AcVO4 (actinium vanadium oxide) (I41/amd, #141), vanadium-on-Ac antisite defect by ML-HSE06 (remark: further charges may be stable) → (−/0) level relative to the valence band maximum 3.51 eV
Y4Bi2O9 (yttrium bismuth oxide) (P-3c1, #165), Ru dopant on a Bi site (Ru_Bi) by ML-r²SCAN with HSE06 band edges (remark: further charges may be stable) → (−/0) level relative to the valence band maximum 2.31 eV
NaErO2 (C2/c), Cr on Er's site by ML-HSE06 (remark: further charges may be stable; 4f levels left out) → (−/0) level relative to the valence band maximum 4.35 eV
VK3O3S (P21/m, #11), N dopant on a S site (N_S) by ML-HSE06 (remark: further charges may be stable) → (−/0) level relative to the valence band maximum 2.17 eV